ML-r²SCAN predicts that HfTi2AgCo8 [R3m] has a density of 9 g/cm³.
ML-r²SCAN predicts that EuPd2(SO4)4 [C2/m] has a density of 4.0 g/cm³.